Note: every value here is a machine-learned estimate of the named method's result; none was calculated or measured. Some random noise has been added.

Density functional theory with ML-DFT-HSE06 puts the pair binding energy for neutral pair from neutral constituents (positive means attraction) for the Al-Cu pair (Al_{Si}–Cu_{Ge}) in zincblende Si₀.₅Ge₀.₅ (an ordered alloy) at 0.5 eV.
In this work, the association energy for neutral defects (positive if bound) for Nb on Si's site next to interstitial Co in zinc-blende SiGe (F-43m, an ordered alloy) at the ML-DFT-HSE06 level is 1.8 eV.
Property: binding energy of the complex for neutral defects (energy cost of separating the pair); system: the complex formed by a Fe interstitial defect and an Al dopant on a Zr site in ordered Hf₀.₅Zr₀.₅O₂ (Pc, alloy in an ordered configuration); ML-DFT-HSE06 value: about 5.34 eV.
The work of separation (relaxed separated slabs minus the joined interface, per unit area, with the impurity on its preferred side) obtained with ML-r2SCAN+rVV10 for the In(101)/Sr-terminated SrVO$_{3}$(001) (cubic perovskite structure) interface with Mn at 2.7 atoms per nm² (remark: this method has passed no lab check, and failed one on pairs that react) is 0.83 J/m².
The pair binding energy (neutral defects, energy released on pairing) for Fe in an interstitial position neighboring substitutional Nb in diamond cubic silicon, according to ML-DFT-HSE06, is about 1.57 eV.
When Tl(0001) deposited over Mg at a coverage of 0.93 ML on W$_{2}$C(111) (ζ-Fe2N structure) (remark: not checked against measurements) is treated with ML-DFT-r2SCAN, the relaxed separation energy per unit area is 1.1 J/m².
In ML-r2SCAN+rVV10, the impurity-modified work of separation associated with Sn(100) on TaN(001) (rock salt structure) with 3.1e14 C atoms per square centimetre trapped beneath the film (remark: this method has passed no lab check, and failed one on pairs that react) is 1.5 J/m².
